Values estimated by a neural network for known or invented materials

At the ML-r²SCAN+rVV10 level, In63Te21Ag16 glass (remark: a learned potential made the glass) shows a density of 6.70 g/cm^3.

At the ML-HSE06 with spin–orbit coupling level, the junction between Si and AlGaAs (Al fraction 0.25), (001) orientation, at the in-plane lattice constant of GaAs (remark: this method failed a lab check) shows a valence-band offset (Si minus Al0.25Ga0.75As) of 0.04 eV.

At the ML-r²SCAN+rVV10 level, NiAl(110) on Si2N2O(110) (sinoite structure) (remark: this method failed a lab check) shows an interface separation energy of 1.73 J m⁻².

According to ML-r²SCAN with HSE06 band edges, the point defect Dy(Ba) in BaPdTeO6 (P312) (remark: further charges may be stable; 4f levels left out) has a (+1/0) thermodynamic transition level above the valence band edge of 2.23 eV.

At the ML-r2SCAN level, HfO2-Nb2O5 glass (molar ratio 93.6:6.4) (remark: a learned potential made the glass) shows a static relative permittivity of 19.9.

At the ML-r2SCAN level, Sr2Gd2MgMnO8 (Pmm2) shows a ΔEf of -3.09 eV atom⁻¹.

At the ML-HSE06 level, NaCr2N3 (R-3m) shows a predicted band gap of 0.00 eV.

According to ML-r2SCAN, a dilute Nb solute in Zr (Im-3m) has an impurity solution energy relative to its pure element of 0.51 eV.

According to ML-r2SCAN, the Hg2CaF6 (101) surface (Cmce) has a surface formation energy of 0.44 J m⁻².

At the ML-HSE06 with spin–orbit coupling level, the junction between In0.4375Ga0.5625As0.625P0.375 and In0.75Ga0.25As0.0625P0.9375, (001) orientation, at the in-plane lattice constant of InP (remark: this method failed a lab check) shows a conduction-band offset (In0.75Ga0.25As0.0625P0.9375 minus In0.4375Ga0.5625As0.625P0.375) of 0.13 eV.

According to ML-TASK, Gd8Sc8W7TeO48 (P1) has a predicted band gap of 3.65 eV.

According to ML-r2SCAN, the neutral point defect V(Ca) in CaPdSi (P2_1/c) (calcium-rich environment) has a defect formation energy of 2.83 eV.